| Crystal | Space group | System | Functional | Remark | Result |
|---|---|---|---|---|---|
| a-GaTeSe (atomic ratio Ga:Te:Se = 22:24:54) | - | - | ML-r2SCAN+rVV10 | a learned potential made the glass | Young's modulus E 22.8 GPa |
| BiSc0.75Al0.25O3/CaSnO3 interface, strained to PbSnO3 (001) | - | - | an ML model of a dielectric-dependent hybrid + SOC | this method failed a lab check | electron barrier from BiAl0.25Sc0.75O3 into CaSnO3 -0.23 eV |
| (102)-oriented intermetallic VFe6Co surface | P4/mmm | - | ML-DFT-r2SCAN | - | vacuum work function 4.29 eV |
| GaSb0.9375As0.0625/Al0.125Ga0.875As0.375Sb0.625 interface, strained to InAs (001) | - | - | ML-HSE06 + SOC | this method failed a lab check | hole barrier from GaAs0.0625Sb0.9375 into Al0.125Ga0.875As0.375Sb0.625 0.11 eV |
| Mg2Y on 6H-SiC(000-1) | - | - | ML-r2SCAN with HSE06 band edges | this method failed a lab check | Schottky barrier to the conduction band 1.40 eV |
| a-AsSbTeSe (atomic ratio As:Sb:Te:Se = 12:16:65:7) | - | - | ML-r2SCAN+D3 | a learned potential made the glass | estimated bandgap without tail states 0.93 eV |
| Cl5Cs2NbS | I4mm | - | ML-DFT-HSE06 | - | estimated bandgap 2.92 eV |
| (100)-oriented intermetallic YMgRu surface | P21/c | - | ML-DFT-r2SCAN | - | surface energy 0.99 J/m^2 |
| C8H8Cl2CoAs4 | Pca21 | - | ML-r2SCAN+rVV10 | without LO-TO splitting | maximum zone-center phonon frequency (no LO-TO splitting) 3018 cm-1 |
| a-Si17.9B8.8Ca8.4Al3O61.9 | - | - | ML-r2SCAN+rVV10 | a learned potential made the glass | Young's modulus E 61 GPa |
| NbAs2 | Cmcm | - | ML-DFT-r2SCAN | - | formation energy from the elements -0.56 eV per atom |
| La12S3Sb4Se2Te3 | C2/m | - | ML-r2SCAN+rVV10 | - | shear elastic modulus 34.6 GPa |
| CoNi6Mo9H10O21 | P-1 | - | ML-DFT-HSE06 | - | estimated bandgap 2.30 eV |
| Sr2NpO5 (strontium neptunium oxide) | C2/c | - | ML-DFT-r2SCAN | without LO-TO splitting | maximum zone-center phonon frequency (no LO-TO splitting) 718 cm-1 |
| (100)-oriented intermetallic Mg4NiCu3 surface | P4/mmm | - | ML-DFT-r2SCAN | - | vacuum work function 3.85 eV |
| AlP/In0.125Al0.875As0.9375P0.0625 interface, strained to GaAs (001) | - | - | ML-HSE06 + SOC | this method failed a lab check | hole barrier from AlP into In0.125Al0.875As0.9375P0.0625 -0.45 eV |
| Sc4ZrN4 (scandium zirconium nitride) | I4/m | (001) surface | ML-BEEF-vdW, on RPBE's structures | - | CO adsorption energy (BEEF-vdW) -3.12 eV |
| a-SbSe (atomic ratio Sb:Se = 9:91) | - | - | ML-r2SCAN+rVV10 | a learned potential made the glass | E_form 0.05 eV per atom |
| Y2Sc2S7 (yttrium scandium sulfide) | Cc | temperature: 300 | ML-r2SCAN+rVV10 | - | isotropic average of the lattice thermal conductivity tensor at 300 K without isotopic disorder (phonon Boltzmann equation, r2SCAN meta-GGA) 1.77 W/m-K |
| SnTi3O9 (tin titanium oxide) | Cc | - | ML-r2SCAN+U and HSE06 | - | optical permittivity ε_opt 4.86 |
| CsCu3O3STi | Pm | - | ML-DFT-r2SCAN | - | formation energy from the elements -1.58 eV per atom |
| intermetallic Sc2MnPt9 | Immm | neutral manganese vacancy, manganese chemical potential at its upper limit | ML-DFT-r2SCAN | - | ΔEf 2.58 eV |
| Sn2S3 (ditin trisulfide) | Pnma | oxygen substitutional on sulfur | ML-DFT-HSE06 | further charges may be stable | (+/0) defect level above the top of the valence band 0.01 eV |
| β-Al1.25In0.25Ga0.5O3/β-Al0.75Ga1.25O3 on β-Al0.5Ga1.5O3(001) | - | - | an ML model of a dielectric-dependent hybrid + SOC | this method failed a lab check | hole barrier from β-Al1.25In0.25Ga0.5O3 into β-Al0.75Ga1.25O3 -0.13 eV |